Values estimated by a neural network for possibly hypothetical materials (not first-principles results)

## ZnMo2S7 [P21]
ML-r²SCAN results
hole eff. mass: 2.77 m₀

## ZnZrN₂ [I-42d]
ML-r²SCAN results
E_form: -1.02 eV atom⁻¹

## ScAgS₂ [P4₃2₁2]
ML-r²SCAN results
hole eff. mass: 0.81 m₀

## GaAsSe [Pnma], vacancy on the As sublattice (V_{As})
ML-r²SCAN+rVV10 with HSE06 band edges results
remark: further charges may be stable
acceptor level (1-/0) above Ev: 0.62 eV

## LiAlSe₂ [I-42d], vacancy-mediated Li self-diffusion, ion charge: 1, path: the easiest
ML-r²SCAN on a learned potential's paths results
migration energy barrier: 0.56 eV

## PbBiVO5 [C2/m], (110) surface, from the bulk band edges
ML-HSE06 results
ionisation energy: 5.89 eV

## Os(0001) on Sn-ended Ti2SnC(0001) (211 MAX structure)
ML-r²SCAN+rVV10 results
remark: this method failed a lab check
reversible work per unit area to separate the interface into two free surfaces: 3.44 J m⁻²

## Cd₇In₄Ag₄P₂S₁₇ [I-42m]
ML-r²SCAN results
static k value: 10.6

## CoMnO₄ [Pmm2]
ML-r²SCAN results
remark: without LO-TO splitting
maximum zone-center phonon frequency (no LO-TO splitting): 673 cm^-1

## monolayer BiOCl on Ti2CCl2
ML-r²SCAN+rVV10 with HSE06 band edges results
remark: this method failed a lab check
barrier height ΦBn: 0.04 eV

## PbO [P4/nmm], substitutional Mn impurity at the Pb site (Mn_{Pb}), under the most favorable growth conditions for the defect
ML-r²SCAN+rVV10 with HSE06 band edges results
remark: further charges may be stable
defect formation energy E^f for a mid-gap Fermi level: 1.19 eV

## Al₀.₃₁₂₅In₀.₆₈₇₅As–MgSe heterointerface, strained to Ge (110)
ML-HSE06 + spin-orbit coupling results
remark: this method failed a lab check
CBM of the second layer relative to the first layer: 0.46 eV